Surrogate-model predictions

amorphous SiO2/HfO2 with an oxide layer of 75% Tb and 25% Sc
functional: ML-r2SCAN meta-GGA
remark: a learned potential made the glass; this method failed a lab check; the HfO2 is largely crystalline
ΔVth: -0.359 V

amorphous SiO2/HfO2 with an oxide layer of 50% Nb and 50% Ti
functional: ML-r2SCAN meta-GGA
remark: a learned potential made the glass; this method failed a lab check; the HfO2 is largely crystalline
ΔVth: -0.164 V

amorphous SiO2/HfO2 with an oxide layer of 50% Pb and 50% Zr
functional: ML-r2SCAN meta-GGA
remark: a learned potential made the glass; this method failed a lab check; the HfO2 is largely crystalline
ΔVth: -0.528 V

amorphous SiO2/HfO2 with a mixed-oxide dipole layer (75% Sn, 25% C)
functional: ML-r2SCAN meta-GGA
remark: a learned potential made the glass; this method failed a lab check; the HfO2 is largely crystalline
ΔVth: -0.082 V

amorphous SiO2/HfO2 with an oxide layer of 50% P and 50% Lu
functional: ML-r2SCAN meta-GGA
remark: a learned potential made the glass; this method failed a lab check; the HfO2 is largely crystalline
ΔVth: -0.271 V

amorphous SiO2/HfO2 with a dipole layer of Zr oxide
functional: ML-r2SCAN meta-GGA
remark: a learned potential made the glass; this method failed a lab check; the HfO2 is largely crystalline
ΔVth: -0.091 V

amorphous SiO2/HfO2 with a mixed-oxide dipole layer (75% U, 25% Ta)
functional: ML-r2SCAN meta-GGA
remark: a learned potential made the glass; this method failed a lab check; the HfO2 is largely crystalline
ΔVth: -0.260 V

amorphous SiO2/HfO2 with an oxide layer of 50% P and 50% Na
functional: ML-r2SCAN meta-GGA
remark: a learned potential made the glass; this method failed a lab check; the HfO2 is largely crystalline
ΔVth: -0.994 V

amorphous SiO2/HfO2 with a mixed-oxide dipole layer (75% Ra, 25% Sm)
functional: ML-r2SCAN meta-GGA
remark: a learned potential made the glass; this method failed a lab check; the HfO2 is largely crystalline
ΔVth: -0.976 V

amorphous SiO2/HfO2 with a mixed-oxide dipole layer (50% Mo, 50% P)
functional: ML-r2SCAN meta-GGA
remark: a learned potential made the glass; this method failed a lab check; the HfO2 is largely crystalline
ΔVth: -0.358 V

amorphous SiO2/HfO2 with an oxide layer of 50% B and 50% Ta, at 3.6×10¹⁴ cations/cm²
functional: ML-r2SCAN meta-GGA
remark: a learned potential made the glass; this method failed a lab check; the HfO2 is largely crystalline
ΔVth: -0.218 V

amorphous SiO2/HfO2 interface with 10.9×10¹⁴ cations per cm² (50% Nb, 50% La) added as an oxide layer
functional: ML-r2SCAN meta-GGA
remark: a learned potential made the glass; this method failed a lab check; the HfO2 is largely crystalline
ΔVth: -0.374 V

amorphous SiO2/HfO2 with a mixed-oxide dipole layer (75% Ga, 25% Al)
functional: ML-r2SCAN meta-GGA
remark: a learned potential made the glass; this method failed a lab check; the HfO2 is largely crystalline
ΔVth: 0.151 V

amorphous SiO2/HfO2 with a mixed-oxide dipole layer (75% Sn, 25% In)
functional: ML-r2SCAN meta-GGA
remark: a learned potential made the glass; this method failed a lab check; the HfO2 is largely crystalline
ΔVth: -0.043 V

amorphous SiO2/HfO2 with a mixed-oxide dipole layer (75% Nd, 25% Ba)
functional: ML-r2SCAN meta-GGA
remark: a learned potential made the glass; this method failed a lab check; the HfO2 is largely crystalline
ΔVth: -0.848 V

amorphous SiO2/HfO2 with a mixed-oxide dipole layer (75% Gd, 25% Ba)
functional: ML-r2SCAN meta-GGA
remark: a learned potential made the glass; this method failed a lab check; the HfO2 is largely crystalline
ΔVth: -0.748 V

amorphous SiO2/HfO2 with a mixed-oxide dipole layer (50% Al, 50% Pa)
functional: ML-r2SCAN meta-GGA
remark: a learned potential made the glass; this method failed a lab check; the HfO2 is largely crystalline
ΔVth: -0.006 V

amorphous SiO2/HfO2 with an oxide layer of 75% Sn and 25% Cs
functional: ML-r2SCAN meta-GGA
remark: a learned potential made the glass; this method failed a lab check; the HfO2 is largely crystalline
ΔVth: -0.562 V

amorphous SiO2/HfO2 with a mixed-oxide dipole layer (75% Al, 25% Rb)
functional: ML-r2SCAN meta-GGA
remark: a learned potential made the glass; this method failed a lab check; the HfO2 is largely crystalline
ΔVth: -0.569 V

amorphous SiO2/HfO2 with a mixed-oxide dipole layer (75% Nb, 25% Ta)
functional: ML-r2SCAN meta-GGA
remark: a learned potential made the glass; this method failed a lab check; the HfO2 is largely crystalline
ΔVth: -0.232 V

amorphous SiO2/HfO2 with a mixed-oxide dipole layer (75% La, 25% W)
functional: ML-r2SCAN meta-GGA
remark: a learned potential made the glass; this method failed a lab check; the HfO2 is largely crystalline
ΔVth: -0.503 V

amorphous SiO2/HfO2 with a mixed-oxide dipole layer (75% Y, 25% Gd)
functional: ML-r2SCAN meta-GGA
remark: a learned potential made the glass; this method failed a lab check; the HfO2 is largely crystalline
ΔVth: -0.410 V

amorphous SiO2/HfO2 with a mixed-oxide dipole layer (75% Cs, 25% B)
functional: ML-r2SCAN meta-GGA
remark: a learned potential made the glass; this method failed a lab check; the HfO2 is largely crystalline
ΔVth: -1.953 V

amorphous SiO2/HfO2 with a mixed-oxide dipole layer (50% Ge, 50% Ra)
functional: ML-r2SCAN meta-GGA
remark: a learned potential made the glass; this method failed a lab check; the HfO2 is largely crystalline
ΔVth: -0.783 V